Compound & Symmetry & Functional & Optical constant n at 589 nm \\
\hline
Ba₂BeIn₂Se₆ & Cc, no. 9 & ML-r2SCAN+rVV10 shifted to the HSE06 gap & 2.63 \\
C₁₃H₁₄ClAsO₂S₂ & P2₁, no. 4 & ML-r2SCAN+rVV10 shifted to the HSE06 gap & 1.94 \\
BaTaReO₇ & R-3, no. 148 & ML-r2SCAN shifted to the HSE06 gap & 2.11 \\
LaGd(PO₄)₂ & P-3m1, no. 164 & ML-r2SCAN shifted to the HSE06 gap & 1.70 \\
KCdAs & Pnma, no. 62 & ML-r2SCAN shifted to the HSE06 gap & 3.51 \\
Sr₆Co₃ScO₁₂ & P6₃/m, no. 176 & ML-r2SCAN+U shifted to the HSE06 gap & 2.08 \\
GdB₂O₄Cl & P-1, no. 2 & ML-r2SCAN+U shifted to the HSE06 gap & 1.73 \\
Sr₅PbS₆ & C2/m, no. 12 & ML-r2SCAN+rVV10 shifted to the HSE06 gap & 2.36 \\